Values estimated by a neural network (not calculations)

We ran ML-r2SCAN meta-GGA on the (01-11) surface of La2ScIn2IrPd7 [P3m1] and found that its work function is 3.63 eV. We ran ML-r2SCAN meta-GGA on the (130) surface of Sr3Pt3Al [Cmcm] and found that its work function is 2.78 eV.